Properties predicted by machine learning for real and hypothetical materials (not simulated directly):

ML-r²SCAN run on Cs8Li8Bi7ScCl40 (space group P-1), (2-13) surface finished: surface energy = 0.14 J/m²
ML-r2SCAN+rVV10 run on amorphous Ge23Zn7.5Mg3.8In3.4O62.3 (remark: a learned potential made the glass) finished: formation energy = -1.82 eV/atom
ML-r²SCAN run on rhombohedral LaYGeO5 (space group R3, #146), temperature: 300 finished: mean lattice thermal conductivity with one isotope of each element at 300 K by the Boltzmann equation in r2SCAN = 2.40 W/(m K)
ML-r²SCAN run on orthorhombic Zr9Cd12GaPt (space group Pnma, #62) finished: mean linear thermal expansion at 300 K = 12.4 ppm/K
ML-r²SCAN run on Bi dissolved in Co at 600 K finished: free energy of segregation to grain boundaries = -1.06 eV
ML-r2SCAN+rVV10 run on amorphous Sr58Y42 oxide (remark: a learned potential made the glass) finished: formation energy = -3.31 eV/atom
ML-r2SCAN+rVV10 run on amorphous Hf82Ni18 oxynitride with 30% N (remark: a learned potential made the glass) finished: Young's modulus = 156 GPa
ML-r²SCAN run on monoclinic Y4GaB (space group C2/c, #15) finished: predicted band gap = 0.00 eV